# A fitted model's guesses for materials that may not exist

Calculations on TaClB in I4/mmm with ML-r²SCAN yield a modulus of elasticity of 72 GPa.
Calculations on the Y-In-Ga compound Y6InGa2 in Immm with ML-r²SCAN yield a 550 nm reflectance of 50.5 %.
Calculations on Al4Ni9Sb2Pd9 in Cm with ML-r2SCAN+rVV10 yield a vibrational free energy at 600 K of -144 meV/atom.
With ML-r²SCAN, we obtain for Sr2Sb2O5 in Pnma an energy separation between the two highest valence bands of 0.002 eV.